Neural-network predictions for possibly hypothetical materials (not first-principles results).

ML-r2SCAN with HSE06 band edges run on Pt2Sn3 on SiGe(001) (remark: this method failed a lab check) finished: φ_Bp = 0.21 eV
ML-r2SCAN with HSE06 band edges run on RhSb contact on c-BN (001) (remark: this method failed a lab check) finished: φ_Bp = 2.42 eV
ML-r2SCAN with HSE06 band edges run on NbRh₃ contact on AlN (10-10) (remark: this method failed a lab check) finished: φ_Bp = 2.70 eV
ML-r2SCAN with HSE06 band edges run on Ti₅Si₃ contact on O-terminated diamond (111) (remark: this method failed a lab check) finished: φ_Bp = 2.12 eV
ML-r2SCAN with HSE06 band edges run on ZrRuSi contact on ZnO (10-10) (remark: this method failed a lab check) finished: φ_Bp = 2.66 eV
ML-r2SCAN with HSE06 band edges run on ZrMo₂ contact on Ga₂AsP (001) (remark: this method failed a lab check) finished: φ_Bp = 0.94 eV
ML-r2SCAN with HSE06 band edges run on Ta3Sn on InAlAs2(001) (remark: this method failed a lab check) finished: φ_Bp = 0.77 eV
ML-r2SCAN with HSE06 band edges run on TiAl contact on Si (111) (remark: this method failed a lab check) finished: φ_Bp = 0.80 eV
ML-r2SCAN with HSE06 band edges run on ScB₁₂ contact on O-terminated diamond (100) (remark: this method failed a lab check) finished: φ_Bp = 2.13 eV
ML-r2SCAN with HSE06 band edges run on OsB₂ contact on AlSb (110) (remark: this method failed a lab check) finished: φ_Bp = 0.75 eV
ML-r2SCAN with HSE06 band edges run on LaZn on 6H-SiC(0001) (remark: this method failed a lab check) finished: φ_Bp = 1.91 eV
ML-r2SCAN with HSE06 band edges run on ZrIr₃ contact on AlGaN₂ (10-10) (remark: this method failed a lab check) finished: φ_Bp = 2.14 eV